| formula | symmetry | case | functional | remark | result |
|---|---|---|---|---|---|
| Na3Li2AlCr2S7 | C2/m | - | ML-r²SCAN | - | formation energy -1.33 eV per atom |
| Fe5Si | C2/m, monoclinic | - | ML-r²SCAN | - | plasma frequency 5.07 eV |
| ZnGa2SiAs4 | I-42m, tetragonal | Al_Si | ML-HSE | further charges may be stable | transition level above valence band (0/-1) 0.02 eV |
| Y5Ga2Te(211) | I4/mcm, tetragonal | - | ML-r²SCAN | - | work function 3.16 eV |
| Zr | P6/mmm | dilute Ti solute | ML-r²SCAN | - | heat of solution from its element 0.26 eV |
| Sc5NiPd4 | P4/mmm, tetragonal | - | ML-r²SCAN | - | shear modulus 41.2 GPa |
| SrMn3O4 | I-42m, tetragonal | - | ML-r2SCAN+U | - | hole mass 3.18 m_e |
| In(101) on MgCO3(10−14) (calcite structure) | - | - | ML-r2SCAN+rVV10 with HSE06 band edges | - | electron barrier 2.35 eV |
| junction between BiScO3 and SrxPb1−xTiO3 (x = 0.5), pseudomorphic on LaAlO3(001) | - | - | an ML model of a dielectric-dependent hybrid + spin-orbit coupling | this method failed a lab check | electron barrier from the first layer into the second -0.99 eV |
| Y2BSi(10-1) | P2_1/m, monoclinic | - | ML-r²SCAN | - | adsorption energy of S by r2SCAN -3.21 eV |
| Pd3Co gate on a-ZrO2, with 2 O/nm² at the interface | - | - | ML-r²SCAN | a learned potential made the glass; this method failed a lab check | effective work function 5.15 eV |
| MgNi4Si | F-43m, cubic | Si–Mg exchange defect, charge: 0 | ML-r²SCAN | - | energy to exchange two nearby atoms 0.88 eV |
| Y3Sc3In2N8 | P-1, triclinic | - | ML-r²SCAN | - | hole mass 0.71 m_e |
| PtPdCu2ZnAl3(001) | P4mm, tetragonal | - | ML-BEEF-vdW, on RPBE's structures | - | adsorption energy of H by BEEF-vdW -0.04 eV |
| Lu5Zn3 | Pnma, orthorhombic | - | ML-r²SCAN | - | bulk modulus 64 GPa |
| VNiP3O11 | C2/m | - | ML-r2SCAN+U and HSE06 | - | static dielectric constant 11.4 |
| In2GeTe | P4/nmm, tetragonal | - | ML-HSE | - | estimated band gap 0.00 eV |
| MnFe3Si4(10-11) | R3, rhombohedral | - | ML-r²SCAN | - | adsorption energy of H by r2SCAN -0.25 eV |
| Y6AgGe2S14 | P1, triclinic | - | ML-HSE | - | electronic permittivity 7.46 |
| Sc6SeO12 | R-3 | (01-12) surface, from the bulk band edges | ML-r²SCAN | - | ionization potential 6.35 eV |
| Ru | P63/mmc | dilute Hf solute | ML-r²SCAN | - | heat of solution from its element -0.52 eV |
| Ca4Ni2Sn9Mo12Rh | R-3 | - | ML-r²SCAN | - | estimated band gap 0.00 eV |
| Y4InSi | P2_1/m, monoclinic | - | ML-r²SCAN | - | bulk modulus 58 GPa |
| Pt(001)/MoO3(100) stack | - | - | ML-r2SCAN+rVV10 | this method failed a lab check | work of separation 0.69 J/m² |